Estimated by a model fitted to DFT

Within surrogate r2SCAN+rVV10, Fm-3m CeO2(110) on C2/m AlNbO4(20-1) is found to have a W_sep of 0.6 J m⁻². LuRh2 (100) on a HfB2 (0001) substrate was studied in surrogate r2SCAN+rVV10, where its W_sep equals 5 J m⁻². NbAu2 (11-20) on a K2SiF6 (110) substrate was studied in surrogate r2SCAN+rVV10 (remark: this method failed a lab check: work of separation), where its W_sep equals 0.9 J m⁻². Fm-3m Pt(100) on Pmc21 AlInN2(100) [wurtzite (11-20)] was studied in surrogate r2SCAN+rVV10 (remark: this method failed a lab check: work of separation), where its W_sep equals 3 J m⁻². Within surrogate r2SCAN+rVV10, Cd (0001)/TaB (111) (CrB type) (remark: this method has passed no lab check, and failed one on pairs that react) is found to have a W_sep of 2.1 J m⁻². TaN (10-10) (P-62m) on a Bi (0001) substrate was studied in surrogate r2SCAN+rVV10, where its W_sep equals 1.5 J m⁻². Within surrogate r2SCAN+rVV10, ZrN (100) on a NbAu2 (10-10) substrate is found to have a W_sep of 2.7 J m⁻². Fm-3m LaTe(100) on Pm-3m TmAu(100) was studied in surrogate r2SCAN+rVV10, where its W_sep equals 1.6 J m⁻². Within surrogate r2SCAN+rVV10, Sn (101) on a RuAs2 (010) substrate (remark: this method failed a lab check: work of separation) is found to have a W_sep of 1.4 J m⁻². Ir (100) on a KLuS2 (10-14) substrate was studied in surrogate r2SCAN+rVV10 (remark: this method failed a lab check: work of separation), where its W_sep equals 1.5 J m⁻². PtSe2 (0001) on a BaAg5 (0001) substrate was studied in surrogate r2SCAN+rVV10, where its W_sep equals 1 J m⁻². Within surrogate r2SCAN+rVV10, Ru (10-10) on a cubic GeTe (100) substrate (remark: this method failed a lab check: work of separation) is found to have a W_sep of 3 J m⁻². Cu2GeTe3 (010) on a SiO2 (110) (I-42d) substrate was studied in surrogate r2SCAN+rVV10 (remark: this method failed a lab check: work of separation), where its W_sep equals 0.5 J m⁻². Within surrogate r2SCAN+rVV10, SrMg2As2 (0001) on a RbPrSe2 (0001) substrate is found to have a W_sep of 0.4 J m⁻². Within surrogate r2SCAN+rVV10, Nd (0001) on a cubic ZnS (111)B substrate (remark: this method failed a lab check: work of separation) is found to have a W_sep of 2.3 J m⁻². Within surrogate r2SCAN+rVV10, Sb (01-15) on a Cu3Al (100) substrate is found to have a W_sep of 1.4 J m⁻². Within surrogate r2SCAN+rVV10, AgMg (110)/Ta3N5 (011) (pseudobrookite type) (remark: this method failed its lab check) is found to have a W_sep of 1.1 J m⁻². Within surrogate r2SCAN+rVV10, Ru5Si3 (010) on a MoGe2 (001) substrate is found to have a W_sep of 3.9 J m⁻². Within surrogate r2SCAN+rVV10, ZrPtGe (100) on a Si (100) substrate (remark: this method failed a lab check: work of separation) is found to have a W_sep of 4.2 J m⁻². CaHI (001) on a MoSe2 (0001) substrate was studied in surrogate r2SCAN+rVV10, where its W_sep equals 0.2 J m⁻². I41md TaP(001) on R-3 ZnSnF6(01-12) was studied in surrogate r2SCAN+rVV10 (remark: this method failed a lab check: work of separation), where its W_sep equals 2.5 J m⁻². Ta2N (10-10) on a Ru (0001) substrate was studied in surrogate r2SCAN+rVV10, where its W_sep equals 4.5 J m⁻². Within surrogate r2SCAN+rVV10, Y2C (0001) on a TiSb2 (112) substrate is found to have a W_sep of 2.4 J m⁻². Within surrogate r2SCAN+rVV10, Co2Al9 (001) on a Hf3AlN (001) substrate is found to have a W_sep of 3.2 J m⁻². Within surrogate r2SCAN+rVV10, F-43m AlAs(110) on Fm-3m K2SiF6(111) is found to have a W_sep of 0.2 J m⁻². Within surrogate r2SCAN+rVV10, Pm-3m PrHg(111) on Pm-3m NbRh3(100) is found to have a W_sep of 3.3 J m⁻². Within surrogate r2SCAN+rVV10, I4/mcm Ta5Ge3(110) on I4/mcm W5Si3(110) is found to have a W_sep of 5.3 J m⁻². Within surrogate r2SCAN+rVV10, NiSb (10-10) on a Cr3C (011) substrate is found to have a W_sep of 3 J m⁻². Within surrogate r2SCAN+rVV10, Ti5Se4 (110) on a WSi2 (001) substrate is found to have a W_sep of 1.4 J m⁻². P63/mmc Ta2AlC(0001) on F-43m InP(110) was studied in surrogate r2SCAN+rVV10 (remark: this method failed a lab check: work of separation), where its W_sep equals 3 J m⁻². Within surrogate r2SCAN+rVV10, Mo (110) on a MoO3 (100) substrate (remark: this method failed a lab check: work of separation) is found to have a W_sep of 2.5 J m⁻². LiTl (110) on a ZnGeAs2 (110) substrate was studied in surrogate r2SCAN+rVV10 (remark: this method failed a lab check: work of separation), where its W_sep equals 1 J m⁻².